Calculated results with some random noise added

crystal	space group	system	theory	pair binding energy for As_Si^• + As_Si^• + 2 e⁻ → (As_Si–As_Si)^× (energy released on pairing) [eV]
diamond cubic Si	Fd-3m	As on Si's site next to As on Si's site	approximate HSE06	0.06